Surrogate-model predictions

{"compound": "polar orthorhombic hafnium dioxide", "space_group": "Pca21, orthorhombic", "system": "Al replacing Hf adjacent to Lu replacing Hf (Al_Hf–Lu_Hf)", "method": "ML-HSE06", "remark": "shallow levels aren't counted", "(2+/+) charge transition level below the CBM [eV]": 5.69}
{"compound": "alpha-Al2O3", "space_group": "R-3c", "system": "Be on Al's site next to interstitial N", "method": "estimated HSE06", "remark": "shallow levels aren't counted", "(3+/2+) charge transition level above the VBM [eV]": 0.16}